Surrogate-model predictions

formula  functional  work of separation per unit area [J/m2]
I4/m Ba2CaWO6(101) on Fm-3m Ba2MgWO6(111)  ML-predicted r2SCAN+rVV10  2.9
cubic VH<sub>2</sub> (110) deposited on hexagonal Nb<sub>3</sub>S<sub>4</sub> (10-10)  ML-predicted r2SCAN+rVV10  1.8
tetragonal ZnF<sub>2</sub> (110) deposited on trigonal GeO<sub>2</sub> (10-10)  ML-predicted r2SCAN+rVV10  1.6
tetragonal V<sub>5</sub>Si<sub>3</sub> (101) deposited on monoclinic Nb<sub>2</sub>Se (100)  ML-predicted r2SCAN+rVV10  2.9